Estimated by a model fitted to DFT

According to surrogate HSE06 hybrid DFT, zirconium on the tungsten site complexed with a chromium interstitial defect (Zr_W–Cr_i) in 2H-S2W [P63/mmc, #194] has a binding energy (positive if they attract) (Zr_W(-2) + Cr_i(+2) → Zr_W–Cr_i(0)) of 2.22 eV.

At the estimated HSE06 hybrid DFT level, lutetium on the molybdenum site complexed with a chlorine interstitial defect (Lu_Mo–Cl_i) in 2H-MoS2 shows a binding energy (positive if they attract) (Lu_Mo(-1) + Cl_i(0) → Lu_Mo–Cl_i(-1)) of 0.46 eV.

According to ML-estimated HSE06 hybrid DFT, Hf on Ga's site next to Li on Ga's site in wurtzite GaN [P63mc] has a binding energy (positive if they attract) (Hf_Ga(+1) + Li_Ga(-2) → Hf_Ga–Li_Ga(-1)) of 1.19 eV.

At the ML-HSE06 hybrid DFT level, C on Hf's site next to Ca on Hf's site in monoclinic HfO2 [P21/c] shows a binding energy (positive if they attract) (C_Hf(-4) + Ca_Hf(-2) → C_Hf–Ca_Hf(-6)) of -1.1 eV.

According to ML-HSE06 hybrid DFT, cadmium on the zirconium site complexed with nitrogen on the oxygen site (Cd_Zr–N_O) in monoclinic O2Zr [P21/c, #14] has a binding energy (positive if they attract) (Cd_Zr(-2) + N_O(+2) → Cd_Zr–N_O(0)) of 1.56 eV.

According to estimated HSE06 hybrid DFT, niobium on the silicon site complexed with tellurium on the nitrogen site (Nb_Si–Te_N) in sinoite (N2OSi2) has a binding energy (positive if they attract) (Nb_Si(+1) + Te_N(+1) → Nb_Si–Te_N(+2)) of -0.2 eV.

At the ML-HSE06 hybrid DFT level, Se on N's site next to a vacancy of N in BN [F-43m] shows a binding energy (positive if they attract) (between neutral defects) of 3.58 eV.

According to ML-predicted HSE06 hybrid DFT, carbon on the aluminum site complexed with a fluorine interstitial defect (C_Al–F_i) in alpha-Al2O3 [R-3c, #167] has a binding energy (positive if they attract) (C_Al(+1) + F_i(+1) → C_Al–F_i(+2)) of 1.35 eV.

According to ML-predicted HSE06 hybrid DFT, lutetium on the gallium site complexed with sulfur on the oxygen site (Lu_Ga–S_O) in monoclinic GaInO4Zn [P2/m, #10] (alloy in an ordered configuration) has a binding energy (positive if they attract) (Fermi level at the valence band's top) of 0.38 eV.

At the ML-estimated HSE06 hybrid DFT level, boron on the beryllium site complexed with a potassium interstitial defect (B_Be–K_i) in wurtzite BeO [P63mc, #186] shows a binding energy (positive if they attract) (B_Be(-3) + K_i(+1) → B_Be–K_i(-2)) of 3.76 eV.

According to ML-HSE06 hybrid DFT, O on Ge's site next to interstitial Cu in diamond-cubic Ge [Fd-3m] has a binding energy (positive if they attract) (O_Ge(-1) + Cu_i(+1) → O_Ge–Cu_i(0)) of 1.11 eV.

At the ML-estimated HSE06 hybrid DFT level, bromine on the phosphorus site complexed with a lithium interstitial defect (Br_P–Li_i) in 3C-GaP shows a binding energy (positive if they attract) (Br_P(0) + Li_i(+1) → Br_P–Li_i(+1)) of 0.19 eV.